Crystal; Space group; System; Method; Remark; Result
BiO3SeSr5; Pnma; -; ML-r2SCAN+rVV10; -; estimated E_gap 0.00 eV
Pnma SrSnO3(001) on I-42m Cu2HgGeS4(110); -; -; ML-r2SCAN+rVV10 with HSE06 band edges; -; valence band offset of SrSnO3 with respect to Cu2HgGeS4 -2.24 eV
GaGe2Pd8; C2/m; -; ML-DFT-r2SCAN; -; G 35.3 GPa
lanthanum; P63/mmc; Mn as a dilute alloying solute; ML-DFT-r2SCAN; -; ΔH_sol (elemental solute reference) 0.63 eV
potassium dimolybdate; Cmce; V_O^0, O-rich; ML-DFT-r2SCAN; -; E_form 4.33 eV
Pb(001) on ZnF2(110) (rutile structure); -; -; ML-r2SCAN+rVV10; this method failed a lab check; ideal work of separation 0.42 J/m2
(010)-oriented Au9In4Lu3Sn5 surface; Pmmm; -; ML-DFT-r2SCAN; -; N adsorption energy (r2SCAN) 0.83 eV
KNb0.5Sb0.5O3/YIn0.75Lu0.25O3 heterojunction (substrate: SrTiO3(001)); -; -; an ML model of a dielectric-dependent hybrid+SOC; this method failed a lab check; conduction band offset of YIn0.75Lu0.25O3 with respect to KNb0.5Sb0.5O3 1.04 eV